Predictions of a model fitted to DFT for materials that may not exist (not first-principles results):

ML-r²SCAN run on tetragonal ordered SmSb₀.₂₅As₁.₇₅Ir₂ (space group P4mm) finished: resistivity at 300 K = 66 μΩ cm
ML-PBEsol+SOC run on orthorhombic BaCuIn₂ (space group Cmcm) finished: resistivity at 300 K = 35.3 μΩ cm
ML-r²SCAN run on SmY10Cr2FeB2C2 (space group I4/mmm) finished: resistivity at 300 K = 143 μΩ cm
ML-r²SCAN run on Zr7Ta6Ti21Mn7Pd14 (space group P4/mmm) finished: resistivity at 300 K = 40.4 μΩ cm
ML-r²SCAN run on tetragonal MgSc₁₀Co₂Si₆C₄ (space group I4mm) finished: resistivity at 300 K = 59 μΩ cm
ML-r²SCAN run on tetragonal BaPt₂Si₂ (space group I4/mmm) finished: resistivity at 300 K = 36.4 μΩ cm
ML-r²SCAN run on LaRh6P4 (space group P-6m2) finished: resistivity at 300 K = 73 μΩ cm
ML-r²SCAN run on orthorhombic ZrTl (space group Cmcm) finished: resistivity at 300 K = 50 μΩ cm
ML-PBEsol run on rhombohedral Y₁₀Ge₅As₅Pt₄ (space group R3m) finished: resistivity at 300 K = 80 μΩ cm
ML-r²SCAN run on La5Ru2Al3 (space group Cmcm) finished: resistivity at 300 K = 229 μΩ cm
ML-r²SCAN run on CaLaMgGeN (space group C2/m) finished: resistivity at 300 K = 90 μΩ cm
ML-PBEsol run on cubic Mg₃TiB₉ (space group Fm-3m) finished: resistivity at 300 K = 10.9 μΩ cm
ML-r²SCAN run on trigonal Ta₃VC₂As₂ (space group P3m1) finished: resistivity at 300 K = 26.3 μΩ cm
ML-r²SCAN run on orthorhombic Ba₃Al₇SiAg₄Mo₂ (space group Pmm2) finished: resistivity at 300 K = 66 μΩ cm
ML-r²SCAN run on ZrNi2Al5 (space group I4/mmm) finished: resistivity at 300 K = 13.4 μΩ cm
ML-r²SCAN run on orthorhombic CaRh₃ (space group Cmmm) finished: resistivity at 300 K = 25.1 μΩ cm
ML-PBEsol run on trigonal Sc₃Ga₃N (space group P-3m1) finished: resistivity at 300 K = 56 μΩ cm
ML-r²SCAN run on rhombohedral Ta₂MoC₂ (space group R-3m) finished: resistivity at 300 K = 19.2 μΩ cm
ML-r²SCAN run on Ca3Ag4Sn4 (space group Immm) finished: resistivity at 300 K = 24.5 μΩ cm
ML-PBEsol run on monoclinic YNiC₂ (space group C2/m) finished: resistivity at 300 K = 56 μΩ cm
ML-PBEsol run on Rh5Ir (space group P4/mmm) finished: resistivity at 300 K = 6.8 μΩ cm
ML-r²SCAN run on monoclinic AuInGa₄ (space group C2/m) finished: resistivity at 300 K = 22.6 μΩ cm
ML-r²SCAN run on rhombohedral YNi₃Al₉ (space group R32) finished: resistivity at 300 K = 12.0 μΩ cm
ML-PBEsol+SOC run on orthorhombic Fe₁₅Co₃Ge₃Sb₂P₁₆ (space group Amm2) finished: resistivity at 300 K = 67 μΩ cm
ML-r²SCAN run on rhombohedral In₃Te₄ (space group R-3m) finished: resistivity at 300 K = 71 μΩ cm
ML-r²SCAN run on orthorhombic MgRh₂B₂ (space group Fddd) finished: resistivity at 300 K = 39.9 μΩ cm
ML-r²SCAN run on orthorhombic Hf₂Zr₂PSN₂ (space group F222) finished: resistivity at 300 K = 35.6 μΩ cm
ML-PBEsol run on cubic AlPt₇ (space group Fm-3m) finished: resistivity at 300 K = 17.5 μΩ cm
ML-r²SCAN run on tetragonal Ti₈OC₄ (space group P-4m2) finished: resistivity at 300 K = 58 μΩ cm
ML-PBEsol run on Pt3Cu (space group P4/mmm) finished: resistivity at 300 K = 7.5 μΩ cm
ML-r²SCAN run on orthorhombic Sr₃Au₅ (space group Cmcm) finished: resistivity at 300 K = 24.4 μΩ cm
ML-r²SCAN run on cubic MnZr₆N₈ (space group Fm-3m) finished: resistivity at 300 K = 34.6 μΩ cm